Machine-learning estimates, not calculations

surrogate r2SCAN+rVV10 run on YPt₃(100)/V₂Se₉(110) junction (remark: this method failed a lab check: work of separation) finished: work of separation = 2.03 J/m²
surrogate r2SCAN+rVV10 run on CoSn₂(101)/TiO(201̄) junction finished: work of separation = 1.79 J/m²
surrogate r2SCAN+rVV10 run on Al(111)/BaMoO₄(112) junction (remark: this method failed a lab check: work of separation) finished: work of separation = 0.65 J/m²
surrogate r2SCAN+rVV10 run on Fm-3m Co2MnSn(111) on Fd-3m ZnAl2S4(110) (remark: this method failed a lab check: work of separation) finished: work of separation = 1.91 J/m²
surrogate r2SCAN+rVV10 run on interface between Cu(001) and B-terminated ReB₂(0001) (remark: this method has passed no lab check, and failed one on pairs that react) finished: work of separation = 2.94 J/m²
surrogate r2SCAN+rVV10 run on Bi₂OS₂(001)/BaTe₃(001) junction finished: work of separation = 0.24 J/m²
surrogate r2SCAN+rVV10 run on C2/m TaAs2(10-1) on Fm-3m Co2FeAl(111) finished: work of separation = 3.17 J/m²
surrogate r2SCAN+rVV10 run on Y₂C₃(100)/CoPt(001) junction finished: work of separation = 2.98 J/m²
surrogate r2SCAN+rVV10 run on CrB(111)/GaAs(111)A junction (remark: this method failed a lab check: work of separation) finished: work of separation = 1.48 J/m²
surrogate r2SCAN+rVV10 run on LaCuOSe(101)/BaCu₂S₂(001) junction finished: work of separation = 1.4 J/m²
surrogate r2SCAN+rVV10 run on Pd(001) on TaC(110) (rock salt structure) (remark: this method has passed no lab check, and failed one on pairs that react) finished: work of separation = 4.37 J/m²
surrogate r2SCAN+rVV10 run on SiSe₂(010)/rhombohedral GeTe(112̄0) junction finished: work of separation = 0.24 J/m²
surrogate r2SCAN+rVV10 run on Pt(100)/Ba₂ZrO₄(110) junction (remark: this method failed a lab check: work of separation) finished: work of separation = 1.56 J/m²
surrogate r2SCAN+rVV10 run on Ti₃AlN(110)/MgSiAs₂(101) junction (remark: this method failed a lab check: work of separation) finished: work of separation = 3.04 J/m²
surrogate r2SCAN+rVV10 run on Pnma LaBO3(011) on Pnma NdBO3(011) finished: work of separation = 2.16 J/m²
surrogate r2SCAN+rVV10 run on AlGaAs₂(001) [zincblende (100)]/SrHfO₃(010) junction finished: work of separation = 1.41 J/m²
surrogate r2SCAN+rVV10 run on BAsO₄(100)/CaBr₂(100) junction finished: work of separation = 0.67 J/m²
surrogate r2SCAN+rVV10 run on TaO₂(100)/PtSi(100) junction finished: work of separation = 1.48 J/m²
surrogate r2SCAN+rVV10 run on HfIr₃(111)/MgCu₂(111) junction finished: work of separation = 4.11 J/m²
surrogate r2SCAN+rVV10 run on R-3m LiPb(10-11) on R-3c AlF3(10-14) (remark: this method failed a lab check: work of separation) finished: work of separation = 0.88 J/m²
surrogate r2SCAN+rVV10 run on interface between Sr(001) and MgSiN₂(100) (remark: this method failed its lab check) finished: work of separation = 1.64 J/m²
surrogate r2SCAN+rVV10 run on Sc₂C(0001)/Mg₄Ta₂O₉(0001) junction (remark: this method failed a lab check: work of separation) finished: work of separation = 0.9 J/m²
surrogate r2SCAN+rVV10 run on Sc₅Ge₃(0001)/TiRe(111) junction finished: work of separation = 4.63 J/m²
surrogate r2SCAN+rVV10 run on C2/m CuAl(001) on Fm-3m AgBr(100) (remark: this method failed a lab check: work of separation) finished: work of separation = 1.35 J/m²
surrogate r2SCAN+rVV10 run on Ti(101̄0)/Be(101̄1) junction finished: work of separation = 3.79 J/m²
surrogate r2SCAN+rVV10 run on Im-3m V(110) on I41/amd YSi2(103) finished: work of separation = 3.46 J/m²
surrogate r2SCAN+rVV10 run on hexagonal La(0001)/ThN(100) junction finished: work of separation = 1.97 J/m²
surrogate r2SCAN+rVV10 run on Co(0001) on VC(110) (rock salt structure) (remark: this method has passed no lab check, and failed one on pairs that react) finished: work of separation = 4.72 J/m²
surrogate r2SCAN+rVV10 run on TaSe₃(001)/MoGe₂(001) junction finished: work of separation = 1.67 J/m²
surrogate r2SCAN+rVV10 run on GaS(0001)/Ag₃PS₄(100) junction finished: work of separation = 0.28 J/m²
surrogate r2SCAN+rVV10 run on Mg(101̄0)/Na(110) junction finished: work of separation = 0.78 J/m²
surrogate r2SCAN+rVV10 run on Fm-3m Au(111) on C2/c Pd5B2(201) finished: work of separation = 2.66 J/m²